{"formula": "BaLaNiOsO6", "sg": "I-4", "xc": "ML-r²SCAN+U", "CBM effective mass [m_0]": 5.4}
{"formula": "C₁₄H₁₃NO₃", "sg": "P-1, triclinic", "xc": "ML-r²SCAN+rVV10", "CBM effective mass [m_0]": 7.0}
{"formula": "Ba2P3", "sg": "P21/c", "xc": "ML-r²SCAN+rVV10", "CBM effective mass [m_0]": 0.95}
{"formula": "Ru4H3BC12O12", "sg": "Cm", "xc": "ML-r²SCAN+rVV10", "CBM effective mass [m_0]": 8.7}